Q: What does ML-r²SCAN+U give for Zn3CaMn2O8 (P4mm) (at 300 K)?
A: The isotopically pure lattice thermal conductivity is 5.3 W m-1 K-1.

Task: estimate the ML-r²SCAN+rVV10 with HSE06 band edges result for orthorhombic rubidium trisulfide (010) contacted by tetragonal dimolybdenum nitride (001) (remark: this method failed a lab check).
Answer: barrier height ΦBn 0.68 eV

Task: estimate the ML model of a learned potential result for amorphous Se-S-Ge (19 at.% S and 17 at.% Ge, balance Se).
Answer: dens. 3.60 g cm⁻³

Task: estimate the ML-r²SCAN+U and HSE06 result for monoclinic Ti15Mn2Si2O37 (P21/m).
Answer: static relative permittivity 25.4